Machine-learning estimates, not calculations

[ML-r²SCAN+rVV10] YGe3(010) [Cmcm]/Sr3Sn2O7(100) [Cmcm] interface (remark: this method failed a lab check: work of separation): ideal work of separation = 2.09 J m-2
[ML-r²SCAN+rVV10] Gd3NbO7(100) [Cmcm]/NaO(10-10) [P-62m] interface: ideal work of separation = 1.81 J m-2
[ML-r²SCAN+rVV10] Pd2B(110) [Pnnm]/V3Sb(111) [Pm-3n] interface: ideal work of separation = 3.42 J m-2
[ML-r²SCAN+rVV10] CuInSe2(110) [I-42d]/SrP(10-10) [P-62m] interface: ideal work of separation = 1.06 J m-2